Surrogate-model predictions for materials that may not exist:

With ML-r2SCAN, we obtain for the barium nickel arsenide Ba3Ni2As4 [No. 12] a resistivity times mean free path along worst axis of 106 ×10⁻¹⁶ Ω m². Calculations on intermetallic Pd2Au2Sn [No. 127] with ML-r2SCAN yield a resistivity times mean free path along worst axis of 15.3 ×10⁻¹⁶ Ω m². With ML-r2SCAN, we obtain for the scandium magnesium germanide Sc5MgGe4 [No. 47] a resistivity times mean free path along worst axis of 49.2 ×10⁻¹⁶ Ω m². With ML-r2SCAN, we obtain for Sc4GeAsSr2 [No. 63] a resistivity times mean free path along worst axis of 106 ×10⁻¹⁶ Ω m². With ML-r2SCAN, we obtain for intermetallic Sc2MgNi3Sn4 [No. 115] a resistivity times mean free path along worst axis of 25.9 ×10⁻¹⁶ Ω m². With ML-r2SCAN, we obtain for Ca6Y2In [Immm] a resistivity times mean free path along worst axis of 69 ×10⁻¹⁶ Ω m². Calculations on YInCo2Rh [R3m] with ML-r2SCAN yield a resistivity times mean free path along worst axis of 26.8 ×10⁻¹⁶ Ω m². With ML-r2SCAN, we obtain for W2Pb10Pt5Pd20Hf3 [No. 139] a resistivity times mean free path along worst axis of 68 ×10⁻¹⁶ Ω m². With ML-r2SCAN, we obtain for Pt6Ag12FeAl2F3 [No. 139] a resistivity times mean free path along worst axis of 53 ×10⁻¹⁶ Ω m². Calculations on In12Fe5Co5H12Ir2 [No. 12] with ML-r2SCAN yield a resistivity times mean free path along worst axis of 92 ×10⁻¹⁶ Ω m². With ML-r2SCAN, we obtain for Ca5Ga [C2/m] a resistivity times mean free path along worst axis of 30.4 ×10⁻¹⁶ Ω m². With ML-r2SCAN, we obtain for IrLa2NC [No. 123] a resistivity times mean free path along worst axis of 30.7 ×10⁻¹⁶ Ω m². Calculations on MnIn4Pt [C2/m] with ML-r2SCAN yield a resistivity times mean free path along worst axis of 26.0 ×10⁻¹⁶ Ω m². Calculations on Bi9Co2Sc3Ca2N6 [No. 13] with ML-r²SCAN+rVV10 yield a resistivity times mean free path along worst axis of 410 ×10⁻¹⁶ Ω m². Calculations on Hf6GeGa3Se2 [No. 146] with ML-r2SCAN yield a resistivity times mean free path along worst axis of 32.9 ×10⁻¹⁶ Ω m². With ML-r2SCAN, we obtain for intermetallic RuPdZnRh [No. 47] a resistivity times mean free path along worst axis of 14.1 ×10⁻¹⁶ Ω m². Calculations on SbTeSe3 [P-1] with ML-r2SCAN yield a resistivity times mean free path along worst axis of 393 ×10⁻¹⁶ Ω m². With ML-r2SCAN, we obtain for Sb6NbO12 [No. 64] a resistivity times mean free path along worst axis of 424 ×10⁻¹⁶ Ω m². Calculations on intermetallic HfRhPtIn [No. 119] with ML-r2SCAN yield a resistivity times mean free path along worst axis of 73 ×10⁻¹⁶ Ω m². Calculations on intermetallic Ti6NbPt [No. 139] with ML-r2SCAN yield a resistivity times mean free path along worst axis of 19.3 ×10⁻¹⁶ Ω m². Calculations on intermetallic Ag2Sc2Al [No. 15] with ML-r2SCAN yield a resistivity times mean free path along worst axis of 27.0 ×10⁻¹⁶ Ω m². With ML-r2SCAN, we obtain for intermetallic Zn3Au2In3 [No. 189] a resistivity times mean free path along worst axis of 12.6 ×10⁻¹⁶ Ω m². Calculations on the silver tin selenide Ag5Sn2Se7 [No. 5] with ML-r²SCAN+rVV10 yield a resistivity times mean free path along worst axis of 70 ×10⁻¹⁶ Ω m². Calculations on the gold copper germanide AuCuGe4 [No. 51] with ML-r2SCAN yield a resistivity times mean free path along worst axis of 23.6 ×10⁻¹⁶ Ω m². Calculations on MnNi6BO12 [P21/c] with ML-r²SCAN+U yield a resistivity times mean free path along worst axis of 122 ×10⁻¹⁶ Ω m². With ML-r2SCAN, we obtain for intermetallic Cu3Al2 [No. 62] a resistivity times mean free path along worst axis of 16.3 ×10⁻¹⁶ Ω m². With ML-r2SCAN, we obtain for the yttrium cobalt germanide YCoGe3 [No. 107] a resistivity times mean free path along worst axis of 23.3 ×10⁻¹⁶ Ω m². With ML-r2SCAN, we obtain for intermetallic Ca7Pt5 [No. 47] a resistivity times mean free path along worst axis of 40.3 ×10⁻¹⁶ Ω m². Calculations on intermetallic SrGaSn5 [No. 139] with ML-r2SCAN yield a resistivity times mean free path along worst axis of 22.8 ×10⁻¹⁶ Ω m². With ML-r2SCAN, we obtain for intermetallic NbNi7Zn2 [No. 139] a resistivity times mean free path along worst axis of 32.5 ×10⁻¹⁶ Ω m². Calculations on the molybdenum tin niobium carbide Mo4SnNbC2 [No. 187] with ML-r2SCAN yield a resistivity times mean free path along worst axis of 20.3 ×10⁻¹⁶ Ω m². Calculations on La4Pd2Ge [R32] with ML-r2SCAN yield a resistivity times mean free path along worst axis of 53 ×10⁻¹⁶ Ω m².